{"compound": "Rb3Ni2SbO6", "space_group": "C2/m", "method": "ML-HSE", "predicted minimum direct band gap [eV]": 4.2}
{"compound": "K3CuF6", "space_group": "Ia-3", "method": "ML-r²SCAN", "predicted minimum direct band gap [eV]": 2.1}
{"compound": "Cs₃K₂NaCo₆Cl₂₄", "space_group": "P2/c", "method": "ML-r2SCAN+U+rVV10", "predicted minimum direct band gap [eV]": 1.3}
{"compound": "Mg2CoSbO6", "space_group": "P21/c", "method": "ML-r2SCAN+U", "predicted minimum direct band gap [eV]": 1.9}
{"compound": "Cu3(SeO3)2P2", "space_group": "P63/mmc", "method": "ML-r2SCAN+rVV10", "predicted minimum direct band gap [eV]": 0.7}
{"compound": "YICl", "space_group": "C2/m", "method": "ML-r2SCAN+rVV10", "predicted minimum direct band gap [eV]": 0.9}
{"compound": "Rb2Zn2SnTe3Br10", "space_group": "P1", "method": "ML-r2SCAN+D4", "predicted minimum direct band gap [eV]": 1.5}
{"compound": "AgCd₂InAs₄", "space_group": "Pc", "method": "ML-HSE", "predicted minimum direct band gap [eV]": 0.8}
{"compound": "Ca₂NiH₄", "space_group": "C2/c", "method": "ML-HSE06+D3", "predicted minimum direct band gap [eV]": 2.5}
{"compound": "GeOF₂", "space_group": "Cc", "method": "ML-r2SCAN+rVV10", "predicted minimum direct band gap [eV]": 4.8}
{"compound": "Cs₃AsSe₄", "space_group": "I4̄3m", "method": "ML-HSE", "predicted minimum direct band gap [eV]": 2.4}
{"compound": "ZnAlAsSe", "space_group": "Cmmm", "method": "ML-r2SCAN+rVV10", "predicted minimum direct band gap [eV]": 1.8}
{"compound": "Cs2K2SnTe2Se2", "space_group": "P-1", "method": "ML-r2SCAN+rVV10", "predicted minimum direct band gap [eV]": 2.0}
{"compound": "Ga4O5", "space_group": "P21", "method": "ML-r2SCAN+D4", "predicted minimum direct band gap [eV]": 2.2}
{"compound": "SrPb₂Se₃", "space_group": "Immm", "method": "ML-HSE", "predicted minimum direct band gap [eV]": 1.9}
{"compound": "BiRhGeO5", "space_group": "C2/c", "method": "ML-r²SCAN", "predicted minimum direct band gap [eV]": 0.9}
{"compound": "Mg₂HfS₄", "space_group": "P2₁/m", "method": "ML-HSE", "predicted minimum direct band gap [eV]": 2.3}
{"compound": "Na₁₄Zn₂O₉", "space_group": "P3̄", "method": "ML-HSE", "predicted minimum direct band gap [eV]": 3.0}
{"compound": "CaCu2(BO3)2", "space_group": "I-42m", "method": "ML-HSE", "predicted minimum direct band gap [eV]": 4.0}
{"compound": "LaHfNbO₆", "space_group": "P2₁", "method": "ML-HSE", "predicted minimum direct band gap [eV]": 5.1}
{"compound": "Ni2SiO4", "space_group": "Fddd", "method": "ML-r²SCAN", "predicted minimum direct band gap [eV]": 2.2}
{"compound": "ordered Rb₀.₅Na₀.₅FeO₂", "space_group": "C2/m", "method": "ML-HSE", "predicted minimum direct band gap [eV]": 4.3}
{"compound": "Be₄SbVN₆", "space_group": "P1", "method": "ML-r²SCAN", "predicted minimum direct band gap [eV]": 2.3}
{"compound": "LiRu(HPO₄)₂", "space_group": "P2₁2₁2", "method": "ML-r2SCAN+U", "predicted minimum direct band gap [eV]": 1.1}